Learned estimates of DFT results for possibly hypothetical materials (not calculations):

| compound | symmetry | method | threshold energy for direct absorption of 1 per micrometer [eV] |
|---|---|---|---|
| TiV2O4 | C2/m | ML-r2SCAN+rVV10 shifted to the HSE06 gap | 1.6 |
| NaLiMn2P4O14 | P21 | ML-r2SCAN+U shifted to the HSE06 gap | 3.2 |
| CsCaAlF6 | Imma | ML-r2SCAN shifted to the HSE06 gap | 9.5 |
| NaPS2 | Cc | ML-r2SCAN+rVV10 shifted to the HSE06 gap | 2.7 |
| Mn2GeO3 | P-1 | ML-r2SCAN+U shifted to the HSE06 gap | 2.3 |
| KBaRhF6 | Imma | ML-r2SCAN shifted to the HSE06 gap | 3.8 |
| Cu2GeSe2S | Cmc21 | ML-r2SCAN+rVV10 shifted to the HSE06 gap | 1.0 |
| Ba2CdMnFe2F14 | C2/c | ML-r2SCAN+U shifted to the HSE06 gap | 3.0 |
| Tl2RuBr2F4 | Fmmm | ML-r2SCAN shifted to the HSE06 gap | 2.1 |
| Sc3NiInS7 | P63 | ML-r2SCAN shifted to the HSE06 gap | 2.7 |
| Sr2NbN3 | Pm | ML-r2SCAN shifted to the HSE06 gap | 3.3 |
| C3H10CdAsO9P3 | P-1 | ML-r2SCAN+rVV10 shifted to the HSE06 gap | 6.1 |
| Na3Li(C2O4)2 | P-1 | ML-r2SCAN+rVV10 shifted to the HSE06 gap | 5.5 |
| AlVSbO6 | P-6m2 | ML-r2SCAN+U shifted to the HSE06 gap | 2.9 |
| Cs3TiInBr9 | Fm-3m | ML-r2SCAN+rVV10 shifted to the HSE06 gap | 2.4 |
| CrIn4Fe4Te3O24 | C2/c | ML-r2SCAN+U shifted to the HSE06 gap | 2.8 |